Ni₃GaGe₂ [P6/mmm] | ML-r2SCAN, quasi-harmonic to first order | r2SCAN-calculated average linear thermal expansivity at T = 300 K 12 ppm/°C
CTe [P6₃/mmc] | ML-r2SCAN+rVV10 | direction-averaged coefficient of linear thermal expansion (CLTE) at 300 K 16 ppm/°C
Hf8Ti3Ta5Al12 [P6mm] | ML-r2SCAN, quasi-harmonic to first order | r2SCAN-calculated average linear thermal expansivity at T = 300 K 7 ppm/°C
Ba₂Nd₃CuO₉ [P2₁/c] | ML-DFT (r2SCAN) | direction-averaged coefficient of linear thermal expansion (CLTE) at 300 K 11 ppm/°C
Mg₃RhAg₂In₃ [P-62m] | ML-r2SCAN, quasi-harmonic to first order | r2SCAN-calculated average linear thermal expansivity at T = 300 K 19 ppm/°C
Y3Sc9Ga4N4 [Pm-3m] | ML-r2SCAN, quasi-harmonic to first order | r2SCAN-calculated average linear thermal expansivity at T = 300 K 9 ppm/°C
CaNi₃As₂ [C2/m] | ML-r2SCAN, quasi-harmonic to first order | r2SCAN-calculated average linear thermal expansivity at T = 300 K 14 ppm/°C
Ba₃Al₃SbHf₂O₁₄ [P321] | ML-DFT (r2SCAN) | direction-averaged coefficient of linear thermal expansion (CLTE) at 300 K 6 ppm/°C
CaAgAs [P63/mmc] | ML-DFT (r2SCAN) | direction-averaged coefficient of linear thermal expansion (CLTE) at 300 K 18 ppm/°C
Sr4MnS6 [R-3c] | ML-r2SCAN, quasi-harmonic to first order | r2SCAN-calculated average linear thermal expansivity at T = 300 K 16 ppm/°C
TaFeRu [Pnma] | ML-r2SCAN, quasi-harmonic to first order | r2SCAN-calculated average linear thermal expansivity at T = 300 K 7 ppm/°C
CuMgBeAlS₄ [Pc] | ML-DFT (r2SCAN) | direction-averaged coefficient of linear thermal expansion (CLTE) at 300 K 8 ppm/°C
YIn₆FeO₁₂ [Pnma] | ML-r2SCAN, quasi-harmonic to first order | r2SCAN-calculated average linear thermal expansivity at T = 300 K 7 ppm/°C
Ge₃Zn₂S [P4₁32] | ML-r2SCAN, quasi-harmonic to first order | r2SCAN-calculated average linear thermal expansivity at T = 300 K 9 ppm/°C
Au₂N [I4₁/amd] | ML-r2SCAN, quasi-harmonic to first order | r2SCAN-calculated average linear thermal expansivity at T = 300 K 11 ppm/°C
VWCrMn [F-43m] | ML-r2SCAN, quasi-harmonic to first order | r2SCAN-calculated average linear thermal expansivity at T = 300 K 6 ppm/°C
Hf₄N₅ [I4/m] | ML-r2SCAN, quasi-harmonic to first order | r2SCAN-calculated average linear thermal expansivity at T = 300 K 6 ppm/°C
Ga₂Ti₂O₇ [P2/m] | ML-DFT (r2SCAN) | direction-averaged coefficient of linear thermal expansion (CLTE) at 300 K 5 ppm/°C
Ba₃Pd₂Pb₃O₂ [I4mm] | ML-DFT (r2SCAN) | direction-averaged coefficient of linear thermal expansion (CLTE) at 300 K 16 ppm/°C
TiSbRu₂ [P6₃/mmc] | ML-r2SCAN, quasi-harmonic to first order | r2SCAN-calculated average linear thermal expansivity at T = 300 K 10 ppm/°C
Sc₆BeCo₂O₁₃ [P-1] | ML-r2SCAN, quasi-harmonic to first order | r2SCAN-calculated average linear thermal expansivity at T = 300 K 7 ppm/°C
Hf₄NbCo₅ [R-3m] | ML-r2SCAN, quasi-harmonic to first order | r2SCAN-calculated average linear thermal expansivity at T = 300 K 7 ppm/°C
AlB2-type UB₂ | ML-r2SCAN, quasi-harmonic to first order | r2SCAN-calculated average linear thermal expansivity at T = 300 K 5 ppm/°C
InAsO₄ [P2₁2₁2₁] | ML-r2SCAN, quasi-harmonic to first order | r2SCAN-calculated average linear thermal expansivity at T = 300 K 7 ppm/°C